Predictions of a model fitted to DFT for materials that may not exist (not simulated directly):

Task: estimate the ML-r²SCAN result for ClH4ScAs2O7 (space group P21/c, monoclinic).
Answer: r²SCAN energy gap without spin-orbit interaction 5.03 eV

Task: estimate the ML-r²SCAN result for InHf2(PO4)3 (space group R-3c, rhombohedral).
Answer: Debye characteristic temperature 465 K